1. hexagonal Ho5InSn3 [P63/mcm, #193]: ML-DFT (r2SCAN) (remark: 4f levels left out) predicted band gap 0.0 eV
2. monoclinic C12H14O4Zn [Cc, #9], carbon self-interstitial: ML-r²SCAN with HSE06 band edges (remark: further charges may be stable) transition level above valence band (+1/0) 1.8 eV
3. orthorhombic K2CuCrSe4 [Fddd, #70], (010) surface plane: ML-r²SCAN+rVV10 surface energy 0.2 J/m²
4. amorphous Ge14Te20Se66 (at.%): ML-DFT (r2SCAN) (remark: a learned potential made the glass) static dielectric constant 12
5. amorphous La0.84Si0.08Al0.08O1.16N0.25: ML-r²SCAN+rVV10 (remark: a learned potential made the glass) formation energy -3.2 eV/atom
6. rhombohedral Ca4Zn2Cu6O9 [R-3, #148]: ML-r²SCAN0 (remark: without LO-TO splitting) highest zone-center phonon frequency 713 cm⁻¹
7. Ac2SiSe [I41/amd]: ML-DFT (r2SCAN) bulk modulus 56 GPa
8. hexagonal GaS [P-6m2, #187], arsenic at the sulfur position, growth conditions most conducive to defect formation: ML-r²SCAN+rVV10 with HSE06 band edges (remark: further charges may be stable) formation energy with Fermi level in mid gap 0.7 eV
9. triclinic TaSn15Ge16Cr31N [P1, #1], (010) surface plane: ML-DFT (r2SCAN) surface energy 1.0 J/m²
10. HfZn2/ZnTe(001) metal-semiconductor junction: ML-r²SCAN with HSE06 band edges (remark: this method failed a lab check) electron barrier 1.3 eV
11. orthorhombic HfDySi2 [Amm2, #38]: ML-DFT (r2SCAN) formation energy -0.8 eV per atom
12. amorphous HfO2–TiO2–ZrO2–Al2O3 (35.8 mol% HfO2, 31.6 mol% TiO2, 27.4 mol% ZrO2, 5.3 mol% Al2O3): ML-r²SCAN+rVV10 (remark: a learned potential made the glass) formation energy -3.5 eV/atom
13. GaAs0.6875P0.3125/CdS0.9375Se0.0625 on MgS0.5625Se0.4375(001): ML-HSE06 + SOC (remark: this method failed a lab check) electron barrier from the first layer into the second -0.6 eV
14. orthorhombic AsP4 [Cmc21, #36]: ML-HSEsol static dielectric constant 8
15. monoclinic Ta2Mn12CdPd [C2/c, #15]: ML-DFT (r2SCAN) bulk modulus 90 GPa
16. AlPoI [Pnma]: ML-r²SCAN+rVV10 predicted band gap 2.3 eV